Rough figures, taken from calculations and perturbed at random

Calculations on a single Cl atom replacing C next to a vacancy on the C sublattice in 4H-SiC with approximate HSE06 yield a stabilization energy of the pair in Cl_C(+2) + v_C(0) → Cl_C–v_C(+2) of 2.59 eV.

With approximate HSE06, we obtain for Lu replacing a Hf atom beside F replacing an O atom in monoclinic HfO2 a binding energy (attraction positive) for F_O(+1) + Lu_Hf(0) → F_O–Lu_Hf(+1) of 0.4 eV.

With approximate HSE06, we obtain for Zn on the Al site next to the Al vacancy in α-Al2O3 (remark: Zn_Al–v_Al can rearrange into a lower defect; v_Al can rearrange into a lower defect) a complex binding energy for total charge -3 of -0.04 eV.